Learned estimates of DFT results:

| compound | symmetry | system | theory | remark | (+1/0) charge transition level above the VBM [eV] |
|---|---|---|---|---|---|
| Cd4BeS5 | I-4 | Cl on S's site | ML-HSE06 hybrid DFT | further charges may be stable | 2.6 |